# A fitted model's guesses for materials that may not exist

compound	symmetry	system	functional	result
Ti2PdP	R-3m	(10-14) surface	an ML model of the study of adsorption in HSE06 (starting from r2SCAN's structures)	adsorption energy of O by HSE06 -2.2 eV
C5H9N2O8Tb	#20	-	ML-r2SCAN	electronic permittivity by r2SCAN 2.5